Estimated by a model fitted to DFT

| crystal | theory | remark | work of separation [J/m²] |
|---|---|---|---|
| Fd-3m ScNi2(100) on P41212 TeO2(100) | ML-predicted r2SCAN+rVV10 | this method failed a lab check: work of separation | 4.16 |
| Re(0001) on MoO2(100) (tugarinovite structure) | ML-predicted r2SCAN+rVV10 | this method has passed no lab check, and failed one on pairs that react | 2.13 |
| film of Pt(111) on Al-ended Ta2AlC(0001) | ML-predicted r2SCAN+rVV10 | this method has passed no lab check, and failed one on pairs that react | 5.08 |
| cubic YbIn(100) on top of cubic Mg3NF3(100) | ML-predicted r2SCAN+rVV10 | this method failed a lab check: work of separation | 0.85 |
| cubic SrTe(100) on top of tetragonal SrWO4(001) | ML-predicted r2SCAN+rVV10 | - | 0.49 |
| P4/nmm CaHI(001) on C2/m Sb2AsS2(20-1) | ML-predicted r2SCAN+rVV10 | - | 0.25 |
| cubic CuI(100) on top of cubic InP(110) | ML-predicted r2SCAN+rVV10 | - | 0.48 |
| film of Sc(0001) on ZnF2(100) | ML-predicted r2SCAN+rVV10 | this method has passed no lab check, and failed one on pairs that react | 3.34 |
| cubic LiGa(111) on top of cubic SmRh(111) | ML-predicted r2SCAN+rVV10 | - | 2.1 |
| P63/mmc Ru(10-10) on I4/m Hf5Te4(110) | ML-predicted r2SCAN+rVV10 | - | 2.75 |
| film of TiN(001) on LaInO3(100) | ML-predicted r2SCAN+rVV10 | this method failed a lab check: a work of adhesion's change between two substrates | 1.95 |
| hexagonal AlB2(10-11) on top of rhombohedral NiS(11-20) | ML-predicted r2SCAN+rVV10 | - | 1.98 |